Estimates for ideal, clean interfaces

## stannite Cu2CdSnTe4(001) on top of cubic MgSe(100)
surrogate r2SCAN+rVV10 results
separation work: 0.35 J/m^2

## tetragonal AgYTe2(001) on top of scheelite-type ZrGeO4(001)
surrogate r2SCAN+rVV10 results
separation work: 0.7 J/m^2

## rhombohedral As(0001) on top of rhombohedral RbLuS2(0001)
surrogate r2SCAN+rVV10 results
remark: this method failed a lab check: work of separation
separation work: 0.29 J/m^2

## D03 Fe3Al(100) on top of tetragonal V3B2(201)
surrogate r2SCAN+rVV10 results
separation work: 4.76 J/m^2

## fcc Ag(100) on top of fcc Rh(110)
surrogate r2SCAN+rVV10 results
separation work: 2.97 J/m^2

## bcc Nb(110) on top of bcc Na(110)
surrogate r2SCAN+rVV10 results
separation work: 1.19 J/m^2

## Pm-3m VRh3(111) on Fm-3m SrF2(111)
surrogate r2SCAN+rVV10 results
remark: this method failed a lab check: work of separation
separation work: 0.72 J/m^2

## cubic GaN(110) on top of tetragonal Ba2ZrO4(001)
surrogate r2SCAN+rVV10 results
separation work: 0.93 J/m^2

## rock-salt InTe(110) on top of rhombohedral MgTiO3(0001)
surrogate r2SCAN+rVV10 results
remark: this method failed a lab check: work of separation
separation work: 0.69 J/m^2

## rock-salt LiH(100) on top of palmierite-type Sr3V2O8(0001)
surrogate r2SCAN+rVV10 results
separation work: 0.55 J/m^2

## monoclinic Zn3Mo2O9(001) on top of trigonal La2O3(0001)
surrogate r2SCAN+rVV10 results
separation work: 1.28 J/m^2

## Pm-3m NbO(100) on R-3m CuAlO2(01-12)
surrogate r2SCAN+rVV10 results
remark: this method failed a lab check: work of separation
separation work: 2.06 J/m^2

## cubic YB6(110) on top of MoSi2-type TaNi2(001)
surrogate r2SCAN+rVV10 results
separation work: 3.95 J/m^2

## orthorhombic antiperovskite Ba3GeO(010) on top of tetragonal BaWO4(112)
surrogate r2SCAN+rVV10 results
separation work: 0.93 J/m^2

## trigonal PtSe2(0001) on top of tetragonal SnO2(110)
surrogate r2SCAN+rVV10 results
remark: this method failed a lab check: work of separation
separation work: 0.42 J/m^2

## cubic HfW2(100) on top of spinel MgIn2S4(100)
surrogate r2SCAN+rVV10 results
remark: this method failed a lab check: work of separation
separation work: 3.53 J/m^2

## P6422 TaSi2(0001) on Cmce Ga(111)
surrogate r2SCAN+rVV10 results
separation work: 2.38 J/m^2

## hexagonal Al5C3N(0001) on top of chalcopyrite AgAlTe2(103)
surrogate r2SCAN+rVV10 results
separation work: 0.47 J/m^2

## TaN(11-20) [P-62m] on top of tetragonal CoPt(001)
surrogate r2SCAN+rVV10 results
separation work: 3.46 J/m^2

## tetragonal AgInS2(110) on top of tetragonal ZnSnP2(110)
surrogate r2SCAN+rVV10 results
separation work: 1.5 J/m^2

## 1T'-MoTe2(001) on top of orthorhombic In4Se3(010)
surrogate r2SCAN+rVV10 results
remark: this method failed a lab check: work of separation
separation work: 0.17 J/m^2

## rhombohedral LaCuO3(10-14) on top of hexagonal Ti2GaC(0001)
surrogate r2SCAN+rVV10 results
separation work: 7.6 J/m^2

## orthorhombic Ag2SiO3(001) on top of tetragonal K2PdCl4(001)
surrogate r2SCAN+rVV10 results
separation work: 0.83 J/m^2

## P-3m1 Sb2Te(0001) on I4/mcm CuAl2(110)
surrogate r2SCAN+rVV10 results
separation work: 0.75 J/m^2